Estimates, from a fitted model

Columns: ML-estimated heat of formation [eV/atom]; ML-estimated linear coefficient of thermal expansion [10⁻⁶/K]; ML-estimated thermal conductivity λ [W/(m K)]; ML-estimated bulk modulus [GPa]; ML-estimated Debye characteristic temperature [K]
Ir0.13Sn0.87O2 | -1.80, 4.6, 24, 215, 511
W0.9Ru0.1N0.98 | -0.34, 6.3, 14, 350, 455
Pr0.01La4.99Si3 | -0.72, 11.3, 1.3, 54, 235
Hf3Ga6Co2 | -0.54, 11.6, 12, 135, 308
Al4GaAs2P3 | -0.67, 4.4, 15, 82, 432
Ti2Sn7Os2 | -0.27, 12.5, 5.8, 119, 278
Cd3Br12Au2 | -0.63, 26.0, 0.53, 14.2, 117
BaYF5 | -4.35, 18.4, 2.4, 68, 332
ZrWO4 | -2.85, 4.7, 5.6, 225, 515
Rb4HgCl6 | -1.85, 35.4, 0.53, 14.6, 134
RuSi3 (P42/mnm) | -0.32, 8.7, 12, 163, 559
Cu3AsO4 | -0.92, 10.7, 3.0, 87, 321
MoSn (I4_1/amd, No. 141) | 0.00, 9.2, 9, 139, 333
Zn0.36Co2.64O4 (Fd-3m) | -1.38, 8.8, 9, 234, 552
BiSCl0.22I0.78 | -0.46, 22.2, 0.67, 25.1, 143
Cr0.7Fe0.3 | 0.05, 11.2, 7.1, 198, 552
TeI2 | -0.09, 32.1, 0.9, 13.0, 113
SbBr2 | -0.55, 32.1, 0.9, 15.1, 135
Rb2Lu2Ru3Se10 | -1.02, 17.9, 1.5, 33.7, 168
Sr5CrO8 | -2.87, 13.2, 2.0, 89, 382
Na8Si2W2Cl2O11 | -2.37, 18.1, 1.7, 51, 357
SN2 | 0.67, 37.0, 6.7, 8.9, 209
Mo0.5Rh0.5O1.96 | -1.53, 5.6, 9, 248, 537
Ga5Mo2 | -0.18, 11.7, 3.6, 143, 406